Estimates from a network trained on simulations for known or invented materials.

Formula	Theory	Remark	Energy of formation ΔE_f [eV/atom]
amorphous Pb65Bi18Li17 oxide	ML-r2SCAN+rVV10	a learned potential made the glass	-1.35